Approximate values: calculated results with some random noise added.

Approximate r²SCAN | a Ti vacancy defect paired with an interstitial H atom in rutile titanium(IV) oxide (P4₂/mnm) (remark: sensitive to the host's soft mode; the host may rearrange around v_Ti–H_i(+1); the host may rearrange around v_Ti(0)) | binding energy of the complex ((Vac_Ti–Hᵢ)[+1] formed from Vac_Ti[0] + Hᵢ[+1], > 0 is attractive) | about 0.10 eV
In approximate r²SCAN, the band offset shift (InAs − GaSb) associated with the Bi-on-Sb substitutional defect at the interface of InAs on (001)-oriented GaSb (2D concentration of 1.33×10¹⁴ atoms per cm²) is about 0.0 eV.
The short answer is that the approximate HSE06 binding energy of the complex (neutral defects, > 0 is attractive) for a substitutional Al impurity at the Si site paired with a substitutional Mg impurity at the Si site in β-trisilicon tetranitride (P6₃/m) is 0.23 eV.
The approximate HSE06 prediction for the migration barrier E_m in the [0 0 1] direction of Na diffusing interstitially in α-quartz germanium(IV) oxide (charge state +1) (remark: 1 of the search's elastic bands or relaxations gave no result, which could hide a lower path) is 0.07 eV.
Going by approximate HSE06, the 2D migration barrier in the (0 0 1) plane for Zn diffusing interstitially in wurtzite beryllium monoxide (charge state 0) should be 1.8 eV.
If approximate HSE06 is used for a vacancy of Al next to a vacancy of O in θ-Al2O3 (C2/m), the resulting (0/+1) level's depth below the conduction band minimum is about 6.0 eV.
Within the approximate r²SCAN approximation, the grain boundary segregation energy for the lowest-energy site for Ge solute in Co at 700 K takes the value -0.3 eV.
Applied to MgBr2 on MoSi2N4 (remark: this method failed a lab check: barrier for holes), approximate r²SCAN+rVV10 with HSE06 band edges gives the valence band offset (bottom layer relative to the top layer) as about 2.37 eV.
This section concerns a substitutional F impurity at the O site paired with Si on the Hf site in hafnon (hafnium(IV) silicate), whose energy of the lowest-lying structure found with net charge +1 and pair distance 4.24 Å, referenced to the closest pair in approximate r²SCAN is 0.55 eV.
The value we adopt for the approximate HSE06+SOC conduction band offset (second layer relative to the first layer) of the Al₀.₁₂₅In₀.₈₇₅As/In₀.₅₆₂₅Al₀.₃₇₅Ga₀.₀₆₂₅As₀.₇₅P₀.₂₅ interface, pseudomorphic on InP(001) is about 0.63 eV.
When germanium sitting on gallium or indium sites where the In₀.₅Ga₀.₅As layer meets the underlying InP(001) (2D concentration of 1.43×10¹⁴ atoms per cm²) is treated with approximate r²SCAN, the E(solute at interface) − E(solute in bulk In₀.₅Ga₀.₅As) is 0.08 eV.
